Machine-learning estimates for possibly hypothetical materials.

According to ML-r²SCAN+U, AcCoF6 in C2 has a maximum sphere-projected spin moment of 3.15 μ_B.

At the ML-r2SCAN level, Ag2HgSiS4 in #9 shows an ionic contribution to the dielectric constant of 6.7.

According to ML-r2SCAN, ZrRhRu2B in #123 has a 700–1350 nm absorption cross section per volume of a sphere in water in the small-particle limit of 4.86 μm²/μm³.

At the ML-r2SCAN level, Ba2CrPaS6 in #14 (at T = 300 K) shows a phonon frequency below which 90% of the heat is carried of 166 cm-1.